Estimates from a network trained on simulations for possibly hypothetical materials (not simulated directly):

crystal; space group; case; functional; remark; result
CaTh(PO4)2; Pbca; -; ML-HSE06; -; ε∞ 3.0
film of CuPd(110) on lanthanum phosphate (001) (monazite structure); -; -; ML-r²SCAN+rVV10 with HSE06 band edges; -; Schottky barrier to the conduction band 3.7 eV
Sc4SnCSb; Cmcm; (130) surface; ML-r2SCAN; -; γ_surf 1.1 J/m²
monolayer PtS2 on Td-MoTe2; -; -; ML-r²SCAN+rVV10 with HSE06 band edges; this method failed a lab check; Schottky barrier to the conduction band 0.7 eV